{"compound": "rhombohedral La6Mg2FeCo", "space_group": "R3m", "method": "ML-r2SCAN meta-GGA", "estimated band gap [eV]": 0.00}